formula & symmetry & functional & formation energy [eV/atom] \\
\hline
PbInBr$_{2}$Cl & Cmcm & ML-r2SCAN+rVV10 & -1.0 \\